Estimates, from a fitted model

# ML-estimated elastic constant C44 [GPa]; ML-estimated polycrystalline Young's modulus [GPa]; ML-estimated thermal conductivity k [W/(m K)]; ML-estimated characteristic Debye temperature [K]
Cs$_{2}$AgAuBr$_{6}$ is 6.9, 20, 0.477, 120
molybdenum monocarbide is 246, 546, 130, 760
VCl is 25.9, 50, 4.77, 260
Sn$_{0.01}$Bi$_{0.99}$ is 12.6, 35, 8.8, 120
Mn$_{3}$Ge$_{7}$ is 48.3, 140, 9.9, 380
Cu$_{0.64}$Co$_{2.36}$O$_{4}$ is 53, 150, 8.3, 440
Y$_{0.11}$Lu$_{0.89}$MnO$_{3}$ is 98, 200, 2.79, 450
Sn$_{0.4}$Al$_{0.4}$Co$_{6.32}$W$_{0.88}$ is 123, 230, 11.2, 400
TbAl$_{3}$Pb$_{2}$O$_{8}$ is 43.1, 100, 2.09, 350
PtTa is 139, 320, 38.0, 300
CoPIr is 74, 240, 13.1, 340
O2Ru5Si is 108, 260, 13.2, 410
CeCa is 22.7, 28, 21.6, 170
Al$_{3}$V$_{3}$Ni$_{5}$ is 108, 170, 11.3, 390
La2Lu3As3Rh2O18 is 55, 140, 2.52, 380
PbMg$_{0.58}$Nb$_{0.42}$O$_{3}$ is 70, 150, 1.52, 340
Lu$_{3}$Mg$_{2}$H$_{3}$Se$_{4}$S is 36.2, 90, 2.16, 270
Si$_{5.1}$Mo$_{3}$Te$_{1.9}$ is 84, 190, 12.5, 390
Ce$_{0.7}$La$_{0.3}$B$_{6.2}$ is 91, 300, 43.0, 710
Br$_{18}$IK$_{7}$Ru$_{3}$ is 7.7, 17, 0.50, 130
hexagonal Al$_{0.12}$Y$_{0.88}$N [P6$_{3}$mc, #186] is 93, 220, 3.53, 520
Na2SmNb3O10 is 43.5, 150, 1.23, 460
HgSe$_{0.22}$S$_{0.78}$ is 15.5, 41, 0.76, 160
Ti$_{0.6}$Nb$_{0.4}$ is 22.3, 69, 12.5, 240